| Compound | Space group | Theory | Remark | Minimum lattice thermal conductivity [W/(m K)] |
|---|---|---|---|---|
| Ir2MoTi | Cmcm, No. 63 | ML-DFT (r2SCAN) | probably metallic, and in good metals electrons carry most of the heat | 1.1 |
| Zr2InS4 | P2/m, No. 10 | ML-r²SCAN+rVV10 | probably metallic, and in good metals electrons carry most of the heat | 0.55 |
| LaMgSiSn6Rh5W | Pmmm, No. 47 | ML-DFT (r2SCAN) | probably metallic, and in good metals electrons carry most of the heat | 0.73 |
| La3MgZn2 | P4/mmm | ML-DFT (r2SCAN) | probably metallic, and in good metals electrons carry most of the heat | 0.45 |
| Sr2AgSi2 | C2/m | ML-DFT (r2SCAN) | probably metallic, and in good metals electrons carry most of the heat | 0.62 |
| AgMgO5As | Cm, No. 8 | ML-r²SCAN+U | - | 1.0 |
| ZnPtZr2 | Amm2, No. 38 | ML-DFT (r2SCAN) | probably metallic, and in good metals electrons carry most of the heat | 0.71 |
| Pt2MnTe6 | C2/m, No. 12 | ML-r²SCAN+rVV10 | probably metallic, and in good metals electrons carry most of the heat | 0.34 |
| NiPr3 | Pnma, No. 62 | ML-DFT (r2SCAN) | probably metallic, and in good metals electrons carry most of the heat | 0.33 |
| Eu12Ta4As9P3O4 | Pmmn | ML-r²SCAN+rVV10 | probably metallic, and in good metals electrons carry most of the heat | 0.55 |
| Ga2TaLu2 | P4/mbm, No. 127 | ML-DFT (r2SCAN) | probably metallic, and in good metals electrons carry most of the heat | 0.67 |
| OsPr3I3 | P21/m, No. 11 | ML-r²SCAN+rVV10 | probably metallic, and in good metals electrons carry most of the heat | 0.30 |
| AlTi5C2 | Immm, No. 71 | ML-DFT (r2SCAN) | probably metallic, and in good metals electrons carry most of the heat | 1.7 |
| Cu17TiAs4 | P1, No. 1 | ML-DFT (r2SCAN) | probably metallic, and in good metals electrons carry most of the heat | 0.9 |
| Ni3P2 | Immm, No. 71 | ML-DFT (r2SCAN) | probably metallic, and in good metals electrons carry most of the heat | 1.4 |
| ZnTaMg4 | P4/mmm, No. 123 | ML-DFT (r2SCAN) | probably metallic, and in good metals electrons carry most of the heat | 0.81 |
| WCsO2F3 | Imma, No. 74 | ML-DFT (r2SCAN) | - | 0.46 |
| Ni6FeMn3 | Pnma, No. 62 | ML-DFT (r2SCAN) | probably metallic, and in good metals electrons carry most of the heat | 1.3 |
| ScSb (scandium antimonide) | Fm-3m, No. 225 | ML-DFT (r2SCAN) | probably metallic, and in good metals electrons carry most of the heat | 0.67 |
| Pt4Mn6Pr | P-6m2, No. 187 | ML-DFT (r2SCAN) | probably metallic, and in good metals electrons carry most of the heat | 0.73 |
| MgTeF6 | P-1 | ML-DFT (r2SCAN) | - | 0.77 |
| Ag7GeP2 | I4/mmm, No. 139 | ML-DFT (r2SCAN) | probably metallic, and in good metals electrons carry most of the heat | 0.58 |
| Y2La2Ge2Sb5As5 | Pmmm, No. 47 | ML-DFT (r2SCAN) | probably metallic, and in good metals electrons carry most of the heat | 0.60 |
| Ta2Rh4Zn3 | C2/m | ML-DFT (r2SCAN) | probably metallic, and in good metals electrons carry most of the heat | 0.9 |
| ZrAg3F7 | Cm, No. 8 | ML-DFT (r2SCAN) | - | 0.59 |
| Mo5V6Ti | P3m1, No. 156 | ML-DFT (r2SCAN) | probably metallic, and in good metals electrons carry most of the heat | 1.1 |
| RuMg5Nd | Cmcm, No. 63 | ML-DFT (r2SCAN) | probably metallic, and in good metals electrons carry most of the heat | 0.71 |
| Y3Se2 | R-3c, No. 167 | ML-DFT (r2SCAN) | probably metallic, and in good metals electrons carry most of the heat | 0.59 |
| PuGe2 | P6/mmm, No. 191 | ML-DFT (r2SCAN) | probably metallic, and in good metals electrons carry most of the heat | 0.54 |
| Y3Cu4Ge4 | Immm | ML-DFT (r2SCAN) | probably metallic, and in good metals electrons carry most of the heat | 1.0 |
| SnCu4P10 | R3m, No. 160 | ML-DFT (r2SCAN) | - | 1.1 |
| RhSr4 | Cmce, No. 64 | ML-r²SCAN+rVV10 | probably metallic, and in good metals electrons carry most of the heat | 0.28 |